Rough figures, taken from calculations and perturbed at random.

The approximate r2SCAN meta-GGA number for the partition energy (inside Si less inside Si0.75Ge0.25) of Ga in place of Ge or Si at the interface of Si on Si0.75Ge0.25(001) (1.66×10¹⁴ per cm²) (remark: the alloy is an ordered stand-in) is about 0.1 eV.
Within approximate HSE06 hybrid DFT, the partition energy (inside Si less inside Si0.75Ge0.25) for Cl as an interstitial at the interface of Si on Si0.75Ge0.25(001) (1.66×10¹⁴ per cm²) (remark: the alloy is an ordered stand-in) comes to 0.11 eV.
Density functional theory with approximate HSE06 hybrid DFT puts the partition energy (inside Si0.5Ge0.5 less inside Si) for a substitutional P impurity (Ge or Si site) at the Si$_{0.5}$Ge$_{0.5}$-on-Si(111) interface (areal density 1.95 × 10¹⁴ cm⁻²) (remark: the alloy is an ordered stand-in) at about 0.02 eV.
Property: partition energy (inside Si0.75Ge0.25 less inside Si); system: a substitutional Tl impurity (Ge or Si site) at the Si$_{0.75}$Ge$_{0.25}$-on-Si(110) interface (areal density 1.19 × 10¹⁴ cm⁻²) (remark: the alloy is an ordered stand-in); approximate r2SCAN meta-GGA value: -0.10 eV.
What does approximate r2SCAN meta-GGA give for the partition energy (inside In0.5Al0.5P less inside In0.5Ga0.5P) of interstitial H at the In$_{0.5}$Al$_{0.5}$P/In$_{0.5}$Ga$_{0.5}$P(001) interface (areal density 1.55 × 10¹⁴ cm⁻²)? about 0.2 eV.
Next is Sc substituting for Al or Ga at the Al$_{0.25}$Ga$_{0.75}$As/GaAs(001) interface (areal density 1.56 × 10¹⁴ cm⁻²), where approximate r2SCAN meta-GGA puts the partition energy (inside Al0.25Ga0.75As less inside GaAs) at -0.1 eV.
In this work, the partition energy (inside In0.5Al0.5As less inside In0.5Ga0.5As) for substitutional Ge on the Al, Ga or In site at the In$_{0.5}$Al$_{0.5}$As/In$_{0.5}$Ga$_{0.5}$As(001) heterointerface (areal density 1.44 × 10¹⁴ cm⁻²) at the approximate HSE06 hybrid DFT level is 0.0 eV.
